Machine-learning estimates, not calculations

crystal  space group  system  theory  remark  result
monoclinic ZrO₂  -  La-Ni pair (La(Zr)–Niᵢ)  ML-HSE06  shallow levels aren't counted  trap level Et − Ev (−1/−2) 5.13 eV
zinc-blende ZnS  F-43m  N on S's site next to interstitial Li  estimated HSE06  -  association energy for neutral defects (positive = bound) 3.97 eV